ML-r²SCANh gives monoclinic CsCaSiO4H [P2_1] (remark: without LO-TO splitting) an ω_max(Γ) of 2922 1/cm.
ML-r²SCAN+rVV10 predicts that an Au(100) contact to 1L WSe2 has an unrelaxed work of separation W_sep of 0.70 J/m².
ML-r2SCAN predicts that MgZn3S4 [R-3m] has an ε∞ of 6.31.
ML-r²SCAN+rVV10 predicts that rhombohedral Pd3Se4 [R-3m] has a predicted bandgap of 0.00 eV.
ML-r2SCAN predicts that tetragonal KAsS [P4_2/mnm] has a formation enthalpy of -0.78 eV per atom.
an ML model of a learned potential gives amorphous Si0.58Sc0.3Ti0.12O1.345N0.336 a density (d) of 2.97 g/cm3.
ML-r²SCAN+rVV10 predicts that α2-Ti3Al(0001) on top of tetragonal SnO2(110) (remark: this method failed a lab check) has a separation work of 4.02 J/m².
ML-r²SCAN+rVV10 predicts that hexagonal WC(11-20) on top of trigonal ZrSe2(0001) (remark: this method failed a lab check) has a separation work of 1.19 J/m².